Rough figures, taken from calculations and perturbed at random.

As for an oxygen self-interstitial (O_i) in hexagonal La2O3 (P-3m1), the metastable transition level ε(0/−1) measured down from the CBM with approximate HSE06 hybrid DFT comes out at about 3.1 eV.
Note that the approximate HSE06 hybrid DFT metastable transition level ε(+2/+1) measured down from the CBM for an arsenic vacancy (VAs) in zinc-blende AlAs is 1.4 eV.
For a tin–nitrogen defect pair (Sn_Hf–N_i) in m-HfO2, the metastable transition level ε(−1/−2) measured down from the CBM expected from approximate HSE06 hybrid DFT is 0.92 eV.
The table lists the approximate HSE06 hybrid DFT metastable transition level ε(+3/+2) measured down from the CBM for a molybdenum–nitrogen defect pair (MoIn–NO) in bixbyite In2O3 as 2.44 eV.
Density functional theory with approximate HSE06 hybrid DFT puts the metastable transition level ε(0/−1) measured down from the CBM for a zirconium–oxygen defect pair (Zr_La–O_i) in hexagonal La2O3 at about 3.88 eV.
The approximate HSE06 hybrid DFT prediction for the metastable transition level ε(0/−1) measured down from the CBM of Sr on Hf's site next to Ti on Hf's site in monoclinic HfO2 (P21/c) (remark: the host may rearrange around Sr_Hf–Ti_Hf(0)) is about 4.42 eV.
When a silicon–vacancy defect pair (SiGe–VGe) in rutile GeO2 (remark: Si_Ge–v_Ge(+2) can rearrange into a lower defect; Si_Ge–v_Ge can rearrange into a lower defect) is treated with approximate HSE06 hybrid DFT, the metastable transition level ε(+2/+1) measured down from the CBM is about 3.5 eV.
For the metastable transition level ε(−1/−2) measured down from the CBM for a barium–titanium defect pair (BaHf–TiHf) in m-HfO2, the approximate HSE06 hybrid DFT value is 4.50 eV.
The approximate HSE06 hybrid DFT metastable transition level ε(0/−1) measured down from the CBM for Y on Ge's site next to Y on Ge's site in alpha-quartz GeO2 (P3121) is 2.12 eV.
Going by approximate HSE06 hybrid DFT, the metastable transition level ε(−2/−3) measured down from the CBM for C on O's site next to interstitial F in monoclinic ZrO2 (P21/c) (remark: C_O–F_i can rearrange into a lower defect) should be about 1.87 eV.
